Values estimated by a neural network for real and hypothetical materials (not calculations)

* Ga0.8125In0.1875As/Ga0.375Al0.625As interface on a (001) AlAs0.5P0.5 substrate: ML-HSE06+SOC (remark: this method failed a lab check) conduction band offset Ec(second layer) − Ec(first layer) 0.28 eV
* B4HgP4Se (space group R3m, rhombohedral), absolute temperature 300 K: ML-r²SCAN isotopically pure κph 12.5 W/(m·K)